Neural-network predictions for possibly hypothetical materials.

When K in Ta at 750 K is calculated with ML-r2SCAN meta-GGA, the free energy of segregation to grain boundaries is -1.7 eV.
When Rh in Pt at 450 K is calculated with ML-r2SCAN meta-GGA, the free energy of segregation to grain boundaries is 0.1 eV.
We ran ML-r2SCAN meta-GGA on F solute in Pd at 750 K and found that its free energy of segregation to grain boundaries is -0.7 eV.
We ran ML-r2SCAN meta-GGA on Mo solute in Al at 650 K and found that its free energy of segregation to grain boundaries is -0.3 eV.